ML estimates for possibly hypothetical materials (not simulated directly):

Mo(110)/SnO2(101) (rutile type) / ML-r²SCAN+rVV10 with HSE06 band edges / n-type Schottky barrier height -0.3 eV
Sc7Zr2N6 (P-31m) / ML-r²SCAN+rVV10 / estimated VBM–CBM gap 0.0 eV
AlGaAs (Al fraction 0.5)/In0.0625Ga0.9375As0.8125P0.1875 heterojunction grown on GaAs0.5P0.5(110) / ML-HSE06 + SOC (remark: this method failed a lab check) / conduction-band edge of In0.0625Ga0.9375As0.8125P0.1875 above that of Al0.5Ga0.5As 0.0 eV
bilayer HfSeS4 / ML-r²SCAN+rVV10 (remark: this method failed a lab check) / energy per unit area required to separate the layers 0.26 J m-2
CaSc2Pd9 (P4/mmm) / ML-r²SCAN / ΔHf -0.7 eV per atom
orthorhombic BeSiN2(120) on tetragonal Ba2ZnN2(110) / ML-r²SCAN+rVV10 (remark: this method failed a lab check) / work per unit area to separate the interface into two free surfaces 1.8 J m-2
(01-12)-oriented Sn8Sb3 surface (R-3m) / ML-r²SCAN / vacuum work function 4.2 eV
Ca10Bi4O3 (I4/mmm) / ML-r²SCAN+rVV10 / bare plasma frequency ωpl 2.4 eV
orthorhombic Ca2Sn, Ti(Ca) center, Δμ at the growth limit of lowest defect ΔHf / ML-r²SCAN with HSE06 band edges (remark: further charges may be stable) / formation energy ΔEf with the Fermi level at the center of the bandgap 1.0 eV
LiLaPdSn (F-43m) / ML-r²SCAN / electron effective mass 0.5 m0
Fr2HgTe2 (C2/m) / ML-HSE06, on the structure from r²SCAN / optical dielectric constant ε∞ calculated with HSE06 4.1
VSe2/MoS2 monolayer contact / ML-r²SCAN+rVV10 with HSE06 band edges (remark: this method failed a lab check) / n-type Schottky barrier height 1.0 eV